* Zn$_{4}$P$_{6}$N$_{12}$Se (space group I$\bar{4}$3m, no. 217), interstitial N: ML-r²SCAN with HSE06 band edges (remark: further charges may be stable) charge-state transition level (0/1−) referenced to the VBM 3.0 eV
* Mg6Tl3Ge2Au3S14 (space group C2/c), Fe on Mg's site: ML-r²SCAN with HSE06 band edges (remark: further charges may be stable) charge-state transition level (0/1−) referenced to the VBM 2.2 eV
* SnUK$_{2}$Te$_{4}$ (space group P2/m, no. 10), substitutional Dy impurity at the K site: ML-HSE06 (remark: further charges may be stable; 4f levels left out) charge-state transition level (0/1−) referenced to the VBM 1.3 eV
* chalcopyrite BeGeAs$_{2}$, substitutional Al impurity at the Ge site: ML-HSE06 (remark: further charges may be stable) charge-state transition level (0/1−) referenced to the VBM 0.0 eV
* InCo$_{4}$AgSe$_{8}$ (space group F$\bar{4}$3m, no. 216), Se-on-Co antisite: ML-r²SCAN with HSE06 band edges (remark: further charges may be stable) charge-state transition level (0/1−) referenced to the VBM 0.9 eV
* Sb2Se3 (space group C2/m), Ti on Sb's site: ML-HSE06 (remark: further charges may be stable) charge-state transition level (0/1−) referenced to the VBM 0.5 eV
* indium phosphate (space group Cmcm, no. 63), substitutional Mg impurity at the In site: ML-HSE06 (remark: further charges may be stable) charge-state transition level (0/1−) referenced to the VBM 0.7 eV
* ordered Mg$_{0.2}$Zn$_{0.8}$O (space group I$\bar{4}$, no. 82), Mg-on-Zn antisite: ML-DD-RSH-CAM (remark: further charges may be stable) charge-state transition level (0/1−) referenced to the VBM 4.9 eV
* Mo$_{2}$Sn$_{2}$InAcO$_{9}$ (space group P2$_{1}$3, no. 198), substitutional Hf impurity at the Ac site: ML-r²SCAN with HSE06 band edges (remark: further charges may be stable) charge-state transition level (0/1−) referenced to the VBM 2.7 eV
* YLa$_{3}$O$_{6}$ (space group R$\bar{3}$, no. 148), substitutional N impurity at the O site: ML-HSE06 (remark: further charges may be stable) charge-state transition level (0/1−) referenced to the VBM 2.3 eV
* Bi$_{2}$CuO$_{4}$ (space group C2/m, no. 12), substitutional Ni impurity at the Bi site: ML-r²SCAN+rVV10 with HSE06 band edges (remark: further charges may be stable) charge-state transition level (0/1−) referenced to the VBM 1.2 eV
* CdCu$_{2}$GeSe$_{2}$S$_{2}$ (space group C2, no. 5), substitutional Zn impurity at the S site: ML-r²SCAN with HSE06 band edges (remark: further charges may be stable) charge-state transition level (0/1−) referenced to the VBM 1.1 eV
* gadolinium niobate (space group P2/c, no. 13), substitutional W impurity at the Nb site: ML-r²SCAN with HSE06 band edges (remark: further charges may be stable) charge-state transition level (0/1−) referenced to the VBM 4.6 eV
* Al2BiSb (space group I-42d), N on Sb's site: ML-HSE06 (remark: further charges may be stable) charge-state transition level (0/1−) referenced to the VBM 0.9 eV
* NaLiZnSe₂ (space group P3m1), vacancy on the Na sublattice (V(Na)): ML-HSE06 (remark: further charges may be stable) charge-state transition level (0/1−) referenced to the VBM 0.2 eV
* SnZnSbAs (space group Cc, no. 9), substitutional C impurity at the As site: ML-DD-RSH-CAM (remark: further charges may be stable) charge-state transition level (0/1−) referenced to the VBM 0.0 eV
* nickel oxide (space group P4/nmm, no. 129), substitutional N impurity at the O site: ML-HSE06 (remark: further charges may be stable) charge-state transition level (0/1−) referenced to the VBM 1.1 eV
* BiCuTe2 (space group Pnma), Bi on Te's site: ML-r²SCAN+rVV10 with HSE06 band edges (remark: further charges may be stable) charge-state transition level (0/1−) referenced to the VBM 0.0 eV
* YVO4 (space group I41/a), Si on Y's site: ML-HSE06 (remark: further charges may be stable) charge-state transition level (0/1−) referenced to the VBM 4.0 eV
* AlRuNbMg (space group F$\bar{4}$3m, no. 216), substitutional Ge impurity at the Mg site: ML-r²SCAN with HSE06 band edges (remark: further charges may be stable) charge-state transition level (0/1−) referenced to the VBM 0.8 eV
* AgY$_{6}$LiF$_{20}$ (space group P2$_{1}$/c, no. 14), interstitial F: ML-r²SCAN with HSE06 band edges (remark: further charges may be stable) charge-state transition level (0/1−) referenced to the VBM 1.6 eV
* SrLaMgTaO6 (space group Pc), W on Ta's site: ML-r²SCAN with HSE06 band edges (remark: further charges may be stable) charge-state transition level (0/1−) referenced to the VBM 4.5 eV
* BiSb$_{7}$Se$_{12}$ (space group C2/m, no. 12), substitutional C impurity at the Bi site: ML-r²SCAN+rVV10 with HSE06 band edges (remark: further charges may be stable) charge-state transition level (0/1−) referenced to the VBM 0.0 eV
* C6H5K2NaO7 (space group P-1), N on O's site: ML-HSE06 (remark: further charges may be stable) charge-state transition level (0/1−) referenced to the VBM 3.7 eV